Estimated by a model fitted to DFT

1. anatase TiO2, complex of aluminum in place of one titanium atom and tungsten in place of one titanium atom: ML-HSE06 defect-pair binding energy for Al_Ti(0) + W_Ti(+2) → Al_Ti–W_Ti(+2) 0.15 eV
2. hexagonal GaN, nearest-neighbor pair of Sr substituting for Ga and substitutional In on the Ga sublattice: ML-HSE06 stabilization energy of the pair in In_Ga(0) + Sr_Ga(-1) → In_Ga–Sr_Ga(-1) -0.07 eV
3. o-HfO2 (Pca21), first-neighbour pair formed by a single W atom replacing Hf and Lu at a site normally held by Hf: estimated HSE06 defect-pair binding energy for Lu_Hf(-1) + W_Hf(-1) → Lu_Hf–W_Hf(-2) -0.08 eV
4. HfZrO4 (Pc), first-neighbour pair formed by a single Sb atom replacing Hf and a single Fe interstitial, an ordered alloy: ML-estimated HSE06 stabilization energy of the pair in Sb_Hf(+1) + Fe_i(+3) → Sb_Hf–Fe_i(+4) -0.35 eV
5. beta-Ga2O3 (C2/m), K occupying one Ga site next to an interstitial Ga atom: ML-HSE06 binding energy (positive if they attract) (K_Ga(0) + Ga_i(+3) → K_Ga–Ga_i(+3)) 1.26 eV
6. c-In2O3, Mo on the In site beside Be on the In site: surrogate HSE06 equilibrium binding energy at mid-gap 1.49 eV
7. 4H-SiC, Al_Si-N_i pair: surrogate HSE06 association energy for Al_Si(-1) + N_i(0) → Al_Si–N_i(-1) 0.29 eV
8. alpha-quartz SiO2 (P3221), interstitial K next to interstitial Na: ML-HSE06 binding energy (attraction positive) for K_i(-1) + Na_i(+1) → K_i–Na_i(0) 1.94 eV